Pt in Al at 850 K was studied in ML-DFT (r2SCAN), where its Gibbs free energy of grain boundary segregation equals -0.6 eV.

BaSAs3 in bilayer form was studied in ML-r²SCAN+rVV10 (remark: this method failed a lab check), where its interfacial work of separation equals 0.33 J/m2.